compound & space group & theory & luminous transmittance of a 10 nm thick film [%] \\
\hline
Ca₃CoZn₃ & C2/m & ML-DFT (r2SCAN) & 33.6 \\
La₄Sn₂As & I-42d & ML-DFT (r2SCAN) & 34.4 \\
BaCuGa₂ & Cmmm & ML-DFT (r2SCAN) & 37.6 \\
La₂Rh₅Cu₅ & Pmmm & ML-DFT (r2SCAN) & 20.7 \\
PaGa₂Ni₂Ag₂Pd & F-43m & ML-DFT (r2SCAN) & 24.3 \\
BaLa₁₁Al₄₂Pt₁₆Rh & Cmmm & ML-DFT (r2SCAN) & 27.6 \\
BaCaZn₂Ga₂Pt₂ & P-4m2 & ML-DFT (r2SCAN) & 36.6 \\
Ca₄ZnAl₃ & Pmm2 & ML-DFT (r2SCAN) & 39.1 \\
SnRh₂ & Pnma & ML-DFT (r2SCAN) & 21.4 \\
Zn3Zr4 & P63/m & ML-DFT (r2SCAN) & 20.3 \\
Te₂RhZn₂In₆ & P4/mmm & ML-DFT (r2SCAN) & 17.8 \\
Ba₃Cu₂Sb₄ & C2/m & ML-r²SCAN+rVV10 & 33.6 \\
BaMgSn₂Al & I-4m2 & ML-DFT (r2SCAN) & 19.0 \\
Mg2Au3Al & P-3m1 & ML-DFT (r2SCAN) & 16.6 \\
Cd₂Pd₂Rh₇ & Immm & ML-DFT (r2SCAN) & 15.3 \\
Na₉Sr₂YSnN₄ & P4mm & ML-r²SCAN+rVV10 & 68.3 \\
YIn₄Pd₁₅ & P4/mmm & ML-DFT (r2SCAN) & 17.6 \\
CaIr₂P₂ & I4/mmm & ML-DFT (r2SCAN) & 29.3 \\
AgTiS₄ & P2/m & ML-r²SCAN+rVV10 & 49.6 \\
Cr₂Pd₃Cu & Pmm2 & ML-DFT (r2SCAN) & 20.2 \\
Ca₁₈Mg₃Ni₄Te₁₅Pt₆ & Cmmm & ML-DFT (r2SCAN) & 52.6 \\
Y4Al2CsSe & P2/m & ML-r²SCAN+rVV10 & 37.2 \\
BaRuAl11 & C2/m & ML-DFT (r2SCAN) & 13.5 \\
La₂Pt₂Cr₃ & C2/m & ML-DFT (r2SCAN) & 25.6 \\